the dicalcium nitride–1L tin monoxide interface was studied in ML-r²SCAN+rVV10 with HSE06 band edges (remark: this method failed a lab check), where its barrier height ΦBn equals 1.6 eV.
Within ML-r²SCAN+rVV10 with HSE06 band edges, the rhodium(100)–1L MoSSe (Se side down) interface (remark: this method failed a lab check) is found to have a barrier height ΦBn of 1.0 eV.
Within ML-r²SCAN+rVV10 with HSE06 band edges, monolayer BiOCl on NiAl(110) (remark: this method failed a lab check) is found to have a barrier height ΦBn of 0.0 eV.
Within ML-r²SCAN+rVV10 with HSE06 band edges, the zirconium silicon selenide–1L molybdenum diselenide interface (remark: this method failed a lab check) is found to have a barrier height ΦBn of 1.2 eV.
Within ML-r²SCAN+rVV10 with HSE06 band edges, the gold(111)–1L gallium selenide interface (remark: this method failed a lab check) is found to have a barrier height ΦBn of 1.0 eV.
Within ML-r²SCAN+rVV10 with HSE06 band edges, monolayer antimonene on AuAl2(111) (remark: this method failed a lab check) is found to have a barrier height ΦBn of 0.7 eV.
Within ML-r²SCAN+rVV10 with HSE06 band edges, the Td-MoTe2–1L bismuth telluride interface (remark: this method failed a lab check) is found to have a barrier height ΦBn of -0.2 eV.
the cobalt disilicide (110)–1L α-In2Se3 (tetrahedral indium down) interface was studied in ML-r²SCAN+rVV10 with HSE06 band edges (remark: this method failed a lab check), where its barrier height ΦBn equals 0.4 eV.
Within ML-r²SCAN+rVV10 with HSE06 band edges, the cadmium(0001)–1L bismuth oxybromide interface (remark: this method failed a lab check) is found to have a barrier height ΦBn of -0.4 eV.
monolayer GeSe on Nb(100) was studied in ML-r²SCAN+rVV10 with HSE06 band edges (remark: this method failed a lab check), where its barrier height ΦBn equals 1.0 eV.
Within ML-r²SCAN+rVV10 with HSE06 band edges, the graphite–1L bismuth oxyiodide interface (remark: this method failed a lab check) is found to have a barrier height ΦBn of -0.1 eV.
Within ML-r²SCAN+rVV10 with HSE06 band edges, monolayer HfS2 on TiSe2 (remark: this method failed a lab check) is found to have a barrier height ΦBn of 0.6 eV.
Within ML-r²SCAN+rVV10 with HSE06 band edges, the Ti2CCl2–1L MoSSe (Se side down) interface (remark: this method failed a lab check) is found to have a barrier height ΦBn of 1.1 eV.
monolayer SnS on IrTe2 was studied in ML-r²SCAN+rVV10 with HSE06 band edges (remark: this method failed a lab check), where its barrier height ΦBn equals 1.5 eV.
Within ML-r²SCAN+rVV10 with HSE06 band edges, the magnesium(10-10)–1L MoSSe (S side down) interface (remark: this method failed a lab check) is found to have a barrier height ΦBn of 0.3 eV.
monolayer ZrNCl on Bi(0001) was studied in ML-r²SCAN+rVV10 with HSE06 band edges (remark: this method failed a lab check), where its barrier height ΦBn equals 0.2 eV.
the iridium(100)–1L molybdenum diselenide interface was studied in ML-r²SCAN+rVV10 with HSE06 band edges (remark: this method failed a lab check), where its barrier height ΦBn equals 0.9 eV.
the aluminum(111)–1L MoSSe (Se side down) interface was studied in ML-r²SCAN+rVV10 with HSE06 band edges (remark: this method failed a lab check), where its barrier height ΦBn equals 0.7 eV.
Within ML-r²SCAN+rVV10 with HSE06 band edges, monolayer ZrNCl on Pb(111) (remark: this method failed a lab check) is found to have a barrier height ΦBn of 0.1 eV.
the nickel(100)–1L gallium telluride interface was studied in ML-r²SCAN+rVV10 with HSE06 band edges (remark: this method failed a lab check), where its barrier height ΦBn equals 0.8 eV.
Within ML-r²SCAN+rVV10 with HSE06 band edges, the ruthenium(11-20)–1L tin disulfide interface (remark: this method failed a lab check) is found to have a barrier height ΦBn of 0.7 eV.
monolayer TiS3 on Ir(111) was studied in ML-r²SCAN+rVV10 with HSE06 band edges (remark: this method failed a lab check), where its barrier height ΦBn equals 0.2 eV.
Within ML-r²SCAN+rVV10 with HSE06 band edges, the nickel ditelluride–1L platinum ditelluride interface (remark: this method failed a lab check) is found to have a barrier height ΦBn of 0.6 eV.
Within ML-r²SCAN+rVV10 with HSE06 band edges, the zinc(10-10)–1L molybdenum diselenide interface (remark: this method failed a lab check) is found to have a barrier height ΦBn of 0.7 eV.